Estimates from a network trained on simulations for known or invented materials (not calculations)

With ML-r2SCAN meta-GGA, we obtain for orthorhombic La$_4$In$_9$Sb$_2$As (Cmce, #64) an E$_f$ of -0.72 eV per atom.

With ML-r2SCAN meta-GGA, we obtain for a-Sc$_{88}$Ti$_{12}$ (remark: a learned potential made the glass) an E$_{form}$ of 0.13 eV per atom.

Calculations on orthorhombic TaPtAs (Pnma, #62) with ML-r2SCAN meta-GGA yield a bare plasma frequency ω$_{pl}$ of 2.01 eV.

With ML-r2SCAN with HSE06's shift, we obtain for non-crystalline Y$_2$O$_3$-Al$_2$O$_3$-TiO$_2$ (molar ratio 54.5:24.1:21.4) (remark: a learned potential made the glass; this method failed a lab check) a predicted Tauc bandgap E$_g$ of 4.63 eV.

Calculations on I41/amd ZrSiO4(110) on Fm-3m CsF(100), fit 2 with ML-r2SCAN+rVV10 (remark: this method failed a lab check) yield an interface separation energy of 0.53 J m-2.

Calculations on rhombohedral SnTi$_{15}$S$_{32}$ (R$\bar{3}$m, #166) with ML-r2SCANh yield an E$_f$ of -1.45 eV per atom.

Calculations on a Cr-for-Ca substitution in rhombohedral CaZnCd$_2$Se$_4$ (R$\bar{3}$m, #166) (in the growth regime where the defect forms most readily) with ML-r2SCAN+rVV10 with HSE06 band edges (remark: further charges may be stable) yield a formation energy ΔE$_f$ with the Fermi level at the center of the bandgap of 0.17 eV.

Calculations on Sc3AsSe6 (P-1) (at 300 K) with ML-r2SCAN+rVV10 yield an isotopically pure κ$_{ph}$ of 1.81 W/(m K).

Calculations on the (10-1) surface of Ba3AgSeO6Br (P21/m) with ML-r2SCAN meta-GGA yield an ionization potential (IP) of 4.24 eV.

With ML-r2SCAN meta-GGA, we obtain for rhombohedral Y$_4$Mn$_3$Sn$_4$ (R3, #146) an E$_f$ of -0.58 eV per atom.

Calculations on the In$_{0.3125}$Al$_{0.5625}$Ga$_{0.125}$As/GaAs$_{0.375}$P$_{0.625}$ interface, (001) orientation, at the in-plane lattice constant of AlAs$_{0.6875}$Sb$_{0.3125}$ with ML-HSE06 + spin-orbit coupling (remark: this method failed a lab check) yield a VBO (In$_{0.3125}$Al$_{0.5625}$Ga$_{0.125}$As − GaAs$_{0.375}$P$_{0.625}$) of -0.28 eV.

With ML-r2SCAN+U and HSE06, we obtain for hexagonal LaCl$_3$ (P6$_3$/m, #176) a low-frequency dielectric constant of 8.8.

Calculations on hexagonal Nb$_3$V$_3$B$_4$ (P6$_3$/m, #176) with ML-r2SCAN meta-GGA yield an E$_f$ of -0.72 eV per atom.

With ML-HSE06 + spin-orbit coupling, we obtain for the Al$_{0.625}$Ga$_{0.375}$As/Si$_{0.5}$Ge$_{0.375}$Sn$_{0.125}$ interface, (110) orientation, at the in-plane lattice constant of GaAs (remark: this method failed a lab check) a VBO (Al$_{0.625}$Ga$_{0.375}$As − Si$_{0.5}$Ge$_{0.375}$Sn$_{0.125}$) of -0.76 eV.

With ML-HSE06 + spin-orbit coupling, we obtain for InAs0.0625P0.9375/In0.125Al0.875As0.3125Sb0.6875 on InP(001) (remark: this method failed a lab check) a CBO (In$_{0.125}$Al$_{0.875}$As$_{0.3125}$Sb$_{0.6875}$ − InAs$_{0.0625}$P$_{0.9375}$) of 0.65 eV.

With ML-HSE06 + spin-orbit coupling, we obtain for In0.0625Al0.4375Ga0.5Sb/InP0.5625Sb0.4375 on InAs(001) (remark: this method failed a lab check) a CBO (InP$_{0.5625}$Sb$_{0.4375}$ − In$_{0.0625}$Al$_{0.4375}$Ga$_{0.5}$Sb) of -0.81 eV.